Estimated by a model fitted to DFT

crystal & space group & case & functional & result \\
\hline
Ga2O3 & C2/m & interstitially diffusing Bi [+3], β-phase & ML-predicted r2SCAN & hopping barrier for long-range diffusion 1.26 eV \\
tetragonal ZrO2 & - & Cl on O moving with a neighbouring V_O, q = +3 & ML-estimated HSE06 & migration barrier 1.46 eV \\
zinc-blende ZnSe & - & Ga on interstitial sites carrying total charge +1 & surrogate r2SCAN & hopping barrier for long-range diffusion 0.92 eV \\
GaAs & - & interstitial Fe in charge state +3, zinc-blende & ML-estimated r2SCAN & long-range migration barrier 0.82 eV \\
WC-type TaN & - & vacancy-mediated Na_N (V_N partner) & ML-predicted r2SCAN & migration energy 4.37 eV \\
Al2O3 & - & W in interstitial configuration in the 0 charge state, θ-phase & ML-predicted r2SCAN & kinetic barrier to long-range diffusion 0.91 eV \\
bixbyite Sc2O3 & - & interstitially diffusing Mn [+2] & ML-estimated r2SCAN & migration barrier 0.94 eV \\
YF3 & Pnma & N_F + V_F complex with charge -1, orthorhombic & surrogate r2SCAN & migration barrier 0.89 eV \\
LaAlO3 & R-3c & Hf on interstitial sites carrying total charge +4, rhombohedral & ML-predicted r2SCAN & migration energy 2.76 eV \\
SiC & P63mc & interstitially diffusing Mg carrying total charge +2, 4H & ML-predicted r2SCAN & migration barrier 2.41 eV \\
Y2O3 & Ia-3 & interstitial Cu atom [0], bixbyite & ML-predicted r2SCAN & hopping barrier for long-range diffusion 0.8 eV \\
bulk 2H-WS2 & - & interstitial Ga atoms with charge +3 & estimated r2SCAN & migration barrier 1.3 eV \\
Ge & Fd-3m & Mo interstitial in charge state +2, diamond-cubic & ML-estimated HSE06 & migration barrier 1.17 eV \\
C & Fd-3m & -2 state of Sr_C–V_C pair, diamond-cubic & ML-HSE06 & hopping barrier for long-range diffusion 9.13 eV \\
InP & F-43m & interstitially diffusing C carrying total charge +4, zinc-blende & ML-HSE06 & migration barrier 1.87 eV \\
ZnS & F-43m & +1 state of Sc in interstitial configuration, zinc-blende & ML-predicted r2SCAN & rate-limiting migration barrier 1.1 eV \\